formula, space group, system, method, remark, result
barium indium oxide (BaIn2O4), "P21/m, #11", "O-site F, in the growth limit that most favours this defect", ML-r2SCAN with HSE06 band edges, further charges may be stable, defect formation energy with EF halfway between the VBM and CBM -0.27 eV
Na2Hf(PO4)2, "P-3, #147", "native Hf interstitial, in the growth limit that most favours this defect", ML-r2SCAN with HSE06 band edges, further charges may be stable, defect formation energy with EF halfway between the VBM and CBM 3.80 eV
LiGe2N3, Cmc21, "Al on Ge's site, in the growth that favours it most", ML-r2SCAN with HSE06 band edges, further charges may be stable, defect formation energy with EF halfway between the VBM and CBM 0.63 eV
gold gallium sulfide (AuGaS2), "Cc, #9", "Ga-site Ba, in the growth limit that most favours this defect", ML-r2SCAN with HSE06 band edges, further charges may be stable, defect formation energy with EF halfway between the VBM and CBM 2.48 eV
yttrium molybdenum oxide (Y2Mo3O12), "Pba2, #32", O-site N, "an ML model of the study of a defect (r2SCAN, against HSE06's band edges)", further charges may be stable, "defect formation energy (DFE) with EF at the center of the band gap, under defect-favoring growth conditions 3.38 eV"
ordered Ga0.75Al0.25N, "Cm, #8", Ga-site Rh, "an ML model of the study of a defect (r2SCAN, against HSE06's band edges, with one trapped carrier's self-interaction removed)", further charges may be stable, "defect formation energy (DFE) with EF at the center of the band gap, under defect-favoring growth conditions 5.68 eV"
Be5SeS4, I-4m2, "Ga on Be's site, in the growth that favours it most", ML-r2SCAN with HSE06 band edges, further charges may be stable, defect formation energy with EF halfway between the VBM and CBM 0.44 eV
ordered Mg0.8Zn0.2Se, "R3m, #160", Se-site Sn, "an ML model of the study of a defect (r2SCAN+rVV10, against HSE06's band edges)", further charges may be stable, "defect formation energy (DFE) with EF at the center of the band gap, under defect-favoring growth conditions 3.05 eV"
Zr3Sn2H20C28S18, "P21, #4", "S-site Co, in the growth limit that most favours this defect", ML-r2SCAN+rVV10 with HSE06 band edges, further charges may be stable, defect formation energy with EF halfway between the VBM and CBM 3.11 eV
Be2Sn2As3P, C2, "Ni on As's site, in the growth that favours it most", ML-r2SCAN with HSE06 band edges, further charges may be stable, defect formation energy with EF halfway between the VBM and CBM 1.96 eV
ZnGeAs2, "I-42d, #122", Al interstitial, "an ML model of the study of a defect (r2SCAN, against HSE06's band edges)", further charges may be stable, "defect formation energy (DFE) with EF at the center of the band gap, under defect-favoring growth conditions 3.34 eV"
wurtzite-stannite Cu2MgSiS4, -, "S-site F, in the growth limit that most favours this defect", ML-r2SCAN with HSE06 band edges, further charges may be stable, defect formation energy with EF halfway between the VBM and CBM 2.30 eV
InBO3, Pnma, "interstitial In, in the growth that favours it most", ML-r2SCAN with HSE06 band edges, further charges may be stable, defect formation energy with EF halfway between the VBM and CBM 2.84 eV
Ge3Si13, P1, "Sb on Ge's site, in the growth that favours it most", ML-r2SCAN with HSE06 band edges, further charges may be stable, defect formation energy with EF halfway between the VBM and CBM 0.67 eV
PbAs4Se8, "F-43m, #216", "antisite Se on the Pb sublattice, in the growth limit that most favours this defect", ML-r2SCAN+rVV10 with HSE06 band edges, further charges may be stable, defect formation energy with EF halfway between the VBM and CBM 0.44 eV
strontium calcium phosphide (SrCa4P8), "C2/m, #12", "P-site Ge, in the growth limit that most favours this defect", ML-r2SCAN with HSE06 band edges, further charges may be stable, defect formation energy with EF halfway between the VBM and CBM 0.23 eV
scandium molybdenum nitride (ScMoN3), "C2/c, #15", "Mo-site Nb, in the growth limit that most favours this defect", ML-r2SCAN with HSE06 band edges, further charges may be stable, defect formation energy with EF halfway between the VBM and CBM 1.95 eV
AsS2, P21, "P on S's site, in the growth that favours it most", ML-r2SCAN+rVV10 with HSE06 band edges, further charges may be stable, defect formation energy with EF halfway between the VBM and CBM 1.50 eV
Sc2SiO5, "C2/c, #15", "vacant O site, in the growth limit that most favours this defect", ML-r2SCAN with HSE06 band edges, further charges may be stable, defect formation energy with EF halfway between the VBM and CBM 0.24 eV
silver cadmium aluminum telluride (AgCd2AlTe4), "I-42m, #121", "Al-site Zn, in the growth limit that most favours this defect", ML-r2SCAN+rVV10 with HSE06 band edges, further charges may be stable, defect formation energy with EF halfway between the VBM and CBM 0.12 eV
SrYAgTe3, Cmcm, "H on Te's site, in the growth that favours it most", ML-r2SCAN+rVV10 with HSE06 band edges, further charges may be stable, defect formation energy with EF halfway between the VBM and CBM 2.27 eV
magnesium vanadium nitride (Mg2VN3), "Cmc21, #36", "vanadium-site Y, in the growth limit that most favours this defect", ML-r2SCAN with HSE06 band edges, further charges may be stable, defect formation energy with EF halfway between the VBM and CBM 4.15 eV
BaMg(BO3)F, "P-6, #174", "vacant Mg site, in the growth limit that most favours this defect", ML-r2SCAN with HSE06 band edges, further charges may be stable, defect formation energy with EF halfway between the VBM and CBM 1.37 eV
AlAsO4, "P2/c, #13", F interstitial, "an ML model of the study of a defect (r2SCAN, against HSE06's band edges)", further charges may be stable, "defect formation energy (DFE) with EF at the center of the band gap, under defect-favoring growth conditions 5.86 eV"
strontium zirconium oxide (SrZrO3), "I4/mcm, #140", "O-site Br, in the growth limit that most favours this defect", ML-r2SCAN with HSE06 band edges, further charges may be stable, defect formation energy with EF halfway between the VBM and CBM 1.02 eV
cesium gallium hydride (CsGaH3), "C2/m, #12", Ga-site Zn, "an ML model of the study of a defect (r2SCAN, against HSE06's band edges)", further charges may be stable, "defect formation energy (DFE) with EF at the center of the band gap, under defect-favoring growth conditions 0.96 eV"
PdGeS3, "Pmma, #51", "H interstitial, in the growth limit that most favours this defect", ML-r2SCAN+rVV10 with HSE06 band edges, further charges may be stable, defect formation energy with EF halfway between the VBM and CBM 1.12 eV
rubidium gallium telluride (RbGa3Te4), "Cm, #8", "vacant Rb site, in the growth limit that most favours this defect", ML-r2SCAN+rVV10 with HSE06 band edges, further charges may be stable, defect formation energy with EF halfway between the VBM and CBM 0.17 eV
strontium yttrium indium oxide (Sr6Y2In4O15), "C2, #5", "In-site vanadium, in the growth limit that most favours this defect", ML-r2SCAN with HSE06 band edges, further charges may be stable, defect formation energy with EF halfway between the VBM and CBM -0.09 eV
ordered BeGeAs0.5P1.5, "C2, #5", "Ge-site Ru, in the growth limit that most favours this defect", ML-r2SCAN with HSE06 band edges, further charges may be stable, defect formation energy with EF halfway between the VBM and CBM 2.33 eV
Na2Sr2Ga2Bi2O9, P-3m1, interstitial Cu, "an ML model of the study of a defect (r2SCAN, against HSE06's band edges)", further charges may be stable, "defect formation energy (DFE) with EF at the center of the band gap, under defect-favoring growth conditions 1.56 eV"
ordered In0.25Ga0.5Al0.25As, "I-42m, #121", H interstitial, "an ML model of the study of a defect (r2SCAN+rVV10, against HSE06's band edges)", further charges may be stable, "defect formation energy (DFE) with EF at the center of the band gap, under defect-favoring growth conditions 2.01 eV"